Task: estimate the ML-r²SCAN result for NbNaO2 (P63/mmc) (for T = 300 K).
Answer: percentage contribution of four-phonon processes to the scattering of heat-carrying phonons 6.1

Task: estimate the ML-r2SCAN+rVV10 result for InCu2Br3 (Cc).
Answer: elastic stiffness C11 38 GPa